ML estimates (not calculations).

When glassy Al-Si-Y-O (cation ratio Al:Si:Y = 66:27:7) is calculated with ML-r²SCAN with HSE06's shift (remark: a learned potential made the glass; this method failed a lab check), the estimated Tauc gap is 6.12 eV.
When tetragonal Mg9Zn11Te16S4 (#82) is calculated with ML-r²SCAN, the electronic permittivity by r2SCAN is 6.05.
We ran ML-r²SCAN with HSE06 band edges on Hf5Ga3 on ZnO(0001) (remark: this method failed a lab check) and found that its electron barrier is -0.67 eV.
When orthorhombic Nd6UO12 (#59) is calculated with ML-HSE, the electronic permittivity is 3.92.
We ran ML-r²SCAN+rVV10 with HSE06 band edges on P42/mnm RuO2(100) on Fdd2 Ag2O3(110) (remark: this method failed a lab check) and found that its electron barrier is 0.29 eV.
When PtPb4/diamond (001) is calculated with ML-r²SCAN with HSE06 band edges (remark: this method failed a lab check), the electron barrier is 4.41 eV.
When Ta3Mo8 (C2/m) is calculated with ML-r²SCAN, the resistivity at 300 K is 5.9 μΩ cm.
We ran ML-r²SCAN+rVV10 with HSE06 band edges on ML GaSe supported on Pd (111) (remark: this method failed a lab check) and found that its electron barrier is 1.23 eV.
When Au (111)/Ta3N5 (110) (pseudobrookite structure) is calculated with ML-r²SCAN+rVV10 with HSE06 band edges, the electron barrier is 0.63 eV.
When S-site Au in monoclinic Cu2Al2Se3S (#5) is calculated with ML-r²SCAN with HSE06 band edges (remark: further charges may be stable), the transition level above valence band (0/-1) is 1.24 eV.
We ran ML-r²SCAN+rVV10 and HSE06 on monoclinic K4Rb6Na5Ga5I20 (#10) and found that its electronic permittivity is 3.34.
We ran ML-r²SCAN+rVV10 on cubic GaAs6P5 (#227) and found that its hole mass is 0.51 m_e.
When ML GaSe supported on Nb2CS2 is calculated with ML-r²SCAN+rVV10, the unrelaxed work of separation is 0.28 J/m².
We ran ML-r²SCAN on a tetragonal CaMn4Ge6(102) slab (#121) and found that its work function is 4.08 eV.
We ran an ML model of a dielectric-dependent hybrid+SOC on the Sr0.5Ba0.5HfO3/Ag0.5K0.5TaO3 heterojunction on a (001) AgNbO3 substrate (remark: this method failed a lab check) and found that its hole barrier from the first layer into the second is -0.47 eV.
We ran ML-r²SCAN on the V–Se antisite pair in monoclinic CuV4Se8 (#12) (charge: 0) and found that its energy to exchange two nearby atoms is 3.94 eV.